Crystal & Space group & Functional & Remark & Result \\
\hline
palladium(II) selenite (PdSeO$_3$) & Pbca & ML-HSE06 & - & estimated min. direct gap 2.7 eV \\
Ag2B2TeS3 & C2 & ML-r²SCAN & - & polaron effective mass m$_p$* (holes) 0.7 m0 \\
Ba$_2$Na$_2$Sr$_2$Y$_2$GeO$_9$ & P2$_1$/m & ML-r²SCAN & - & ν of the strongest IR band 278 cm^-1 \\
intermetallic FeCu$_4$Mg$_5$ & P4/mmm & ML-r²SCAN & - & magnetic moment 0.03 μ_B/atom \\
La$_6$Y$_6$PdRu$_{10}$Pt & Immm & ML-r²SCAN & - & visible light transmittance of a 10 nm film 28 % \\
intermetallic BaMgZnBi$_2$ & P2$_1$3 & ML-r2SCAN+rVV10 & - & universal elastic anisotropy index 0.21 \\
Ti$_3$Pt$_2$Ge (titanium platinum germanide) & Cm & ML-r²SCAN & - & elastic stiffness C12 143 GPa \\
Rb2Na2Mn4SnO8 & P1 & ML-r2SCAN+U & - & elastic stiffness C11 99 GPa \\
Y3Os7Fe2 & R-3m & ML-r²SCAN & - & degree of spin polarization of the current 2 % \\
intermetallic Ga$_4$Al$_2$Sn & P$\bar{1}$ & ML-r²SCAN & - & crystal density 5.6 g/cm3 \\
RbSmMnSe$_3$ (rubidium samarium manganese selenide) & Cmcm & ML-r²SCAN & 4f moments left out & magnon bandwidth 27 meV \\
ordered Rb$_{0.5}$Na$_{0.5}$CeO$_2$ & Cmcm & ML-r2SCAN+rVV10 & - & m$_e$*[001] 1.1 m0 \\
Ca$_3$Al$_2$P$_4$ (calcium aluminum phosphide) & C2/c & ML-r2SCAN+rVV10 & - & speed of longitudinal sound waves 6.7 km/s \\
Ca$_3$Si$_2$Te$_7$ & Ima2 & ML-r2SCAN shifted to the HSE06 gap & - & ν$_d$ 7 \\
Hf$_3$Te (hafnium telluride) & Pm$\bar{3}$m & ML-r²SCAN & - & vibrational Helmholtz free energy at 600 K -217 meV atom⁻¹ \\
Li$_2$PSbO$_6$ & R3 & ML-r²SCAN & - & energy separation to the next conduction band 3.2 eV \\
Mg8PtIn2 & Immm & ML-r²SCAN & - & elastic stiffness C44 31 GPa \\
Li$_3$Y$_3$Zn$_3$Ga$_2$Pd$_9$ & R3m & ML-r²SCAN & - & rms Fermi velocity ⟨v_F²⟩^(1/2) 5.3 ×10⁵ m/s \\
intermetallic Ta$_8$Mn$_8$FeRh$_7$ & I4/mmm & ML-r²SCAN & - & volume dependence of the magnetic moment, ∂ln m/∂ln V 1.7 \\
neodymium diselenide (NdSe$_2$) & P2$_1$/c & ML-r²SCAN & - & E$_b$ (electron polaron) 13 meV \\
PdWF$_6$ (palladium tungsten fluoride) & P$\bar{1}$ & ML-r2SCAN+U & - & specific heat at constant volume at 298 K 0.41 J g⁻¹ K⁻¹ \\
In7SnV8O28 & C2 & ML-r2SCAN+U & - & θ$_{Debye}$ 439 K \\
intermetallic Sr$_2$TiMn$_4$Ga$_3$ & P$\bar{4}$m2 & ML-r²SCAN & - & ρλ product along the least favorable axis 89 ×10⁻¹⁶ Ω m² \\
Th2CoNi3 & R-3m & ML-r²SCAN & - & elastic stiffness C13 105 GPa \\
NdPdGaGe$_2$ (neodymium palladium gallium germanide) & I$\bar{4}$m2 & ML-r²SCAN & - & interband contribution to ε$_2$ at 1.25 eV 33 \\
intermetallic VFeAl$_2$ & P4/mmm & ML-r²SCAN & - & magnetic moment 0.00 μ_B/atom \\
ScCo$_6$Si$_6$ (scandium cobalt silicide) & P6/mmm & ML-r²SCAN & - & density of states at the Fermi level 0.28 per eV per atom \\
Ta$_2$Si (112) (CuAl2 type) with an In (101) overlayer & - & ML-r2SCAN+rVV10 & this method failed a lab check & effective work of adhesion min(W$_{sep}$, 2γ_metal) 1.0 J/m^2 \\
intermetallic Hf$_3$Bi$_2$ & P4/mbm & ML-PBEsol & - & magnetic moment 0.00 μ_B/atom \\
Ba$_2$YScTe$_5$ (barium yttrium scandium telluride) & Cmc2$_1$ & ML-r2SCAN+rVV10 & - & atomization energy per atom 4.6 eV/atom \\
intermetallic RhNiAg$_2$ & P4/mmm & ML-r²SCAN & - & absorption cross section per unit volume of a small sphere in water from 700 to 1350 nm 3.4 μm²/μm³ \\
Ti2ReCrNiGa & P3m1 & ML-r²SCAN & - & maximum local magnetic moment 1.9 μB \\